Estimates for ideal, clean interfaces

Ta2B (101) (CuAl2 type) covered by Ni (001) was studied in ML-predicted r2SCAN+rVV10 (remark: this method has passed no lab check, and failed one on pairs that react), where its work of separation (WoS) equals 4.96 J/m2. MgAg (111) with a CoSn2 (101) overlayer was studied in ML-predicted r2SCAN+rVV10, where its work of interfacial separation equals 1.68 J/m2. Nb(110) on Y2O3(110) (bixbyite structure) was studied in ML-predicted r2SCAN+rVV10 (remark: this method failed a lab check: a work of adhesion's change between two substrates), where its work of separation (WoS) equals 1.67 J/m2. LiRhO2 (10-14) with a ScAs (100) overlayer was studied in ML-predicted r2SCAN+rVV10 (remark: this method failed a lab check: work of separation), where its work of interfacial separation equals 1.79 J/m2. Within ML-predicted r2SCAN+rVV10, Ag2BaGeS4 (001) with a LuPd (100) overlayer (remark: this method failed a lab check: work of separation) is found to have a work of interfacial separation of 2.8 J/m2. Within ML-predicted r2SCAN+rVV10, RbAlF4 (001) with a hexagonal Co (10-11) overlayer (remark: this method failed a lab check: work of separation) is found to have a work of interfacial separation of 0.17 J/m2. Within ML-predicted r2SCAN+rVV10, Na2HgO2 (110) with a FeCo (110) overlayer (remark: this method failed a lab check: work of separation) is found to have a work of interfacial separation of 2.39 J/m2. Within ML-predicted r2SCAN+rVV10, PtGe2 (110) with a Ta (110) overlayer is found to have a work of interfacial separation of 3.3 J/m2. Pm-3m BaMoO3(111) on Pm-3m ScAl3(111) was studied in ML-predicted r2SCAN+rVV10, where its work of interfacial separation equals 3.23 J/m2. ZnF2 (100) (rutile type) covered by Pt3Sn (111) was studied in ML-predicted r2SCAN+rVV10 (remark: this method has passed no lab check, and failed one on pairs that react), where its work of separation (WoS) equals 0.51 J/m2. CdAs2 (100) with a PdCoO2 (01-12) overlayer was studied in ML-predicted r2SCAN+rVV10 (remark: this method failed a lab check: work of separation), where its work of interfacial separation equals 0.98 J/m2. Pm-3m YbPd(111) on P63mc CdS(0001)A was studied in ML-predicted r2SCAN+rVV10 (remark: this method failed a lab check: work of separation), where its work of interfacial separation equals 1.79 J/m2.